{"formula": "Cu1 Ni2 Pd6", "sg": "Fmmm", "xc": "ML-DFT (r2SCAN)", "phonon-limited resistivity at 300 K [μΩ cm]": 4.48}
{"formula": "BiLuO₃/KTaO₃ heterostructure, pseudomorphic on SrTiO₃(001)", "xc": "an ML model of a dielectric-dependent hybrid + spin-orbit coupling", "remark": "this method failed a lab check", "hole barrier from the first layer into the second [eV]": 1.30}
{"formula": "Hf(0001) contact to AgInSe₂(101)", "xc": "ML-r2SCAN+rVV10 with HSE06 band edges", "remark": "this method failed a lab check", "electron barrier [eV]": -0.13}
{"formula": "Ag(111)/YF₃(111) (β-YF3 structure) interface", "xc": "ML-r2SCAN+rVV10 with HSE06 band edges", "electron barrier [eV]": 4.26}